Approximate values from a learned model.

Within ML-DFT-r2SCAN, the (001) surface of CaSeO4 in Cmcm is found to have an E_vac − E_VBM of 7.51 eV.
SrCa2GeS4 in P21/c was studied in ML-r2SCAN+rVV10, where its enthalpy of formation equals -1.92 eV/atom.
P6₃mc ZnO(11-20)/F-43m GaAs(111)B was studied in ML-r2SCAN+rVV10 (remark: this method failed a lab check), where its work per unit area to separate the interface into two free surfaces equals 1.38 J/m².
A substitutional potassium impurity at the barium site (K_Ba) in palmierite-type Ba₃V₂O₈ was studied in ML-DFT-HSE06 (remark: further charges may be stable), where its acceptor ionization energy (0/−) equals 0.68 eV.
Sr₃IrAu in C2/m, No. 12 was studied in ML-DFT-r2SCAN, where its ωp equals 2.23 eV.
Within ML-DFT-r2SCAN, Ca2NiRh3Pd4 in P2 is found to have an ωp of 3.33 eV.
Within ML-DFT-r2SCAN, the a-HfO₂–Au₃Cd interface (remark: a learned potential made the glass) is found to have a work of separation W_sep without relaxation of 0.77 J/m².
The (210) surface of GdRhSb in Pnma was studied in ML-RPBE, where its adsorption energy of CO calculated with the RPBE functional equals -1.61 eV.